Surrogate-model predictions

Compound  Functional  Remark  Interfacial work of separation [J m⁻²]
Ti(0001) on Na2O(111) (antifluorite structure)  ML-r2SCAN+rVV10  this method failed a lab check: a work of adhesion's change between two substrates  1
Pm-3m NdZn(100) with a Pa-3 PdSb2(110) overlayer  ML-r2SCAN+rVV10  -  2.5
R-3m NiCl2(0001) with a R-3m NaRhO2(0001) overlayer  ML-r2SCAN+rVV10  -  0.6
Pm-3n Nb3Te(110) with a P-62m TaN(10-10) overlayer  ML-r2SCAN+rVV10  -  4.7
I4/mmm TiAl3(112) with a Fm-3m Co2MnSi(111) overlayer  ML-r2SCAN+rVV10  -  3.9
P4/nmm BiOI(001) with a P63/mcm Hf5Ge3(10-10) overlayer  ML-r2SCAN+rVV10  this method failed a lab check: work of separation  1.1
Fm-3m Au(110) on Pm-3m RuAl(110)  ML-r2SCAN+rVV10  -  3.3
Pm-3m YMg(100) on Cmc21 BaZnF4(110)  ML-r2SCAN+rVV10  this method failed a lab check: work of separation  2.4
F-43m GaAs(110) with a Pm-3m TiRu(100) overlayer  ML-r2SCAN+rVV10  this method failed a lab check: work of separation  2.9
Fm-3m MgS(100) on Pn-3m Cu2O(111)  ML-r2SCAN+rVV10  -  1.1
Pm-3m Ti3AlC(100) with a Pm-3m YZn(110) overlayer  ML-r2SCAN+rVV10  -  2.7
Fm-3m TiN(100) with a P63/mmc Re(0001) overlayer  ML-r2SCAN+rVV10  -  2.5
P21/m In6S7(001) with a Fm-3m Mg2Ge(111) overlayer  ML-r2SCAN+rVV10  -  0.6
P4/mmm TiAl(001) with a Fd-3m ZrMo2(110) overlayer  ML-r2SCAN+rVV10  -  4.4
Pnma Ca2Si(001) with a Fm-3m Au(111) overlayer  ML-r2SCAN+rVV10  this method failed a lab check: work of separation  2.1
Fm-3m Li3Sb(100) with a Fm-3m LaS(100) overlayer  ML-r2SCAN+rVV10  this method failed a lab check: work of separation  0.9